Machine-learning estimates, not calculations

{"compound": "tetragonal BaTiO3(110) with a Mo3Te4(01-12) overlayer", "method": "ML-estimated r2SCAN+rVV10", "remark": "this method failed a lab check: work of separation", "ideal work of separation [J/m²]": 0.5}
{"compound": "BaPd(010) with a Nb4N5(100) overlayer", "method": "ML-estimated r2SCAN+rVV10", "ideal work of separation [J/m²]": 1.6}